{"compound": "Sc10Te7C2Se", "space_group": "P4", "method": "ML-DFT (r2SCAN)", "Young's modulus [GPa]": 111}
{"compound": "orthorhombic As10 O6 S9 Se6 Tm9", "space_group": "P222, No. 16", "method": "ML-r2SCAN+rVV10", "ε″ (interband, 3 eV)": 7.6}
{"compound": "tetragonal In1 Mg1 Sr4", "space_group": "P4/mmm, No. 123", "method": "ML-DFT (r2SCAN)", "longitudinal sound velocity v_L [km s⁻¹]": 3.2}
{"compound": "hexagonal Ca2 Cu2 P1 Sb1", "space_group": "P-6m2, No. 187", "method": "ML-DFT (r2SCAN)", "ν": 0.23}
{"compound": "tetragonal Ag2 Ga1 V1", "space_group": "P4/mmm, No. 123", "method": "ML-DFT (r2SCAN)", "bandwidth of spin-wave excitations [meV]": 333}
{"compound": "orthorhombic Ac1 Bi1 F8 Na2", "space_group": "Pmmm, No. 47", "method": "ML-DFT (r2SCAN)", "predicted minimum direct band gap [eV]": 5.6}
{"compound": "monoclinic Ag1 F4 Pb1", "space_group": "P21/c, No. 14", "method": "ML-r2SCAN+U", "hole DOS mass m_dh [m_0]": 4}
{"compound": "tetragonal Bi3 Ce1 La2 Se3 Te6", "space_group": "P422, No. 89", "system": "T = 300 K", "method": "ML-r2SCAN+rVV10", "90% quantile of the κ_L-weighted phonon frequency distribution [cm⁻¹]": 87}